Surrogate-model predictions

ML-predicted r2SCAN+rVV10 predicts that Fm-3m La(111) on I-42d CuGaS2(101) (remark: this method failed a lab check: work of separation) has a work of separation of 2.3 J/m².